Surrogate-model predictions

1. orthorhombic Ti3B4(001) grown on tetragonal PdS(101): ML-r²SCAN+rVV10 (remark: this method failed a lab check: work of separation) interfacial work of separation 3.27 J/m2
2. cubic CdTe(100) grown on cubic MgSe2(100): ML-r²SCAN+rVV10 interfacial work of separation 0.54 J/m2
3. cubic LaPd3(111) grown on corundum-type Mg4Nb2O9(0001): ML-r²SCAN+rVV10 (remark: this method failed a lab check: work of separation) interfacial work of separation 1.31 J/m2
4. Pm-3m HoHg(110) on Im-3m Cs(100): ML-r²SCAN+rVV10 interfacial work of separation 0.65 J/m2
5. orthorhombic Mo2C(101) grown on tetragonal Ta2B(101): ML-r²SCAN+rVV10 interfacial work of separation 4.88 J/m2
6. P63/mmc Mg(0001) on R-3m Ti8C5(0001): ML-r²SCAN+rVV10 interfacial work of separation 3.08 J/m2
7. cubic SiGe(110) grown on cubic LaAlO3(110): ML-r²SCAN+rVV10 interfacial work of separation 2.03 J/m2
8. MgCu2-type ScNi2(110) grown on β-Co(100): ML-r²SCAN+rVV10 interfacial work of separation 4.05 J/m2
9. tetragonal TiAl(110) grown on hexagonal PtSn(10-11): ML-r²SCAN+rVV10 interfacial work of separation 3.08 J/m2
10. Al3Sc(111)/Si-terminated X1 oxyorthosilicate-structured La2SiO5(010) interface: ML-r²SCAN+rVV10 (remark: this method failed a lab check: a work of adhesion's change between two substrates) interfacial work of separation 0.97 J/m2
11. P-1 Bi4O7(010) on R-3m RbLaSe2(0001): ML-r²SCAN+rVV10 interfacial work of separation 0.78 J/m2
12. hexagonal NbB2(10-11) grown on hexagonal Ho(10-10): ML-r²SCAN+rVV10 interfacial work of separation 3.33 J/m2
13. I4/mmm TiAl3(001) on Pm-3m TiRe(100): ML-r²SCAN+rVV10 interfacial work of separation 5.1 J/m2
14. monoclinic Ga2Se3(010) grown on rhombohedral RbPrSe2(10-14): ML-r²SCAN+rVV10 interfacial work of separation 0.56 J/m2
15. P4/mbm V3B2(100) on Fddd TiSi2(111): ML-r²SCAN+rVV10 interfacial work of separation 4.52 J/m2
16. I4/mmm In(101) on P4/mbm Nb3Si2(111): ML-r²SCAN+rVV10 interfacial work of separation 2.5 J/m2
17. Pm-3m BaNbO3(110) on Pm-3m ScAl3(111): ML-r²SCAN+rVV10 interfacial work of separation 1.49 J/m2
18. Pm-3m ScAl3(100) on Fm-3m Cu(111): ML-r²SCAN+rVV10 interfacial work of separation 3.12 J/m2
19. CuPd(110)/δ-MoN-structured MoN(10−10) interface: ML-r²SCAN+rVV10 (remark: this method has passed no lab check, and failed one on pairs that react) interfacial work of separation 2.52 J/m2
20. orthorhombic SrSn(001) grown on cubic V3Ge(110): ML-r²SCAN+rVV10 interfacial work of separation 2.19 J/m2
21. I4/mcm Hf2Ge(101) on P6/mmm TiB2(0001): ML-r²SCAN+rVV10 interfacial work of separation 4.46 J/m2
22. P42/nmc HfO2(001) on I4/mmm K2HgO2(001): ML-r²SCAN+rVV10 interfacial work of separation 0.33 J/m2
23. cubic LaCd(111) grown on cubic FeNi3(111): ML-r²SCAN+rVV10 interfacial work of separation 3.03 J/m2
24. tetragonal NbP(001) grown on chalcopyrite MgGeAs2(110): ML-r²SCAN+rVV10 (remark: this method failed a lab check: work of separation) interfacial work of separation 2.68 J/m2
25. Fm-3m SrPo(100) on Fm-3m BaO(100): ML-r²SCAN+rVV10 interfacial work of separation 0.49 J/m2
26. P4/mmm BaNb4O6(001) on P4mm BaTiO3(100): ML-r²SCAN+rVV10 (remark: this method failed a lab check: work of separation) interfacial work of separation 2.95 J/m2
27. hexagonal Ru2B3(10-12) grown on tetragonal SnO2(100): ML-r²SCAN+rVV10 (remark: this method failed a lab check: work of separation) interfacial work of separation 2.26 J/m2
28. Fm-3m Ca(111) on P-3m1 CaMg2Bi2(0001): ML-r²SCAN+rVV10 (remark: this method failed a lab check: work of separation) interfacial work of separation 0.94 J/m2
29. P4/mmm FePt(001) on R32 Ni3Se2(10-11): ML-r²SCAN+rVV10 interfacial work of separation 2.74 J/m2
30. cubic YB12(111) grown on cubic CdTe(100): ML-r²SCAN+rVV10 (remark: this method failed a lab check: work of separation) interfacial work of separation 1.37 J/m2
31. face-centered cubic Pt(111) grown on cubic HfW2(100): ML-r²SCAN+rVV10 interfacial work of separation 6.4 J/m2
32. tetragonal CoPt(100) grown on face-centered cubic Au(110): ML-r²SCAN+rVV10 interfacial work of separation 3.14 J/m2